Values estimated by a neural network for known or invented materials (not calculations).

Crystal & Symmetry & System & Functional & Formation energy [eV] \\
\hline
Al4HfC4 & P-3m1 & V_{C}^0, carbon chemical potential at its upper limit & ML-DFT (r2SCAN) & 0.55 \\
NbLiTeO6 & Ima2 & V_{O}^0, oxygen chemical potential at its upper limit & ML-DFT (r2SCAN) & 2.15 \\
ordered OsSiTe0.5Se0.5 & P21 & V_{Se}^0, selenium chemical potential at its upper limit & ML-DFT (r2SCAN) & 4.00 \\
Mg2AgZn16 & R3m & neutral Ag vacancy, Ag-rich & ML-DFT (r2SCAN) & 0.46 \\
MoBSe & P-3m1 & V_{Se}^0, selenium chemical potential at its upper limit & ML-DFT (r2SCAN) & 2.94 \\
InSr3 & Pnma & V_{In}^0, indium chemical potential at its upper limit & ML-DFT (r2SCAN) & 1.76 \\
Nb3As2Te5 & I-43m & neutral As vacancy, As-rich & ML-r²SCAN+rVV10 & 2.12 \\
Li2MgTiO4 & I-4m2 & neutral O vacancy, O-rich & ML-DFT (r2SCAN) & 5.84 \\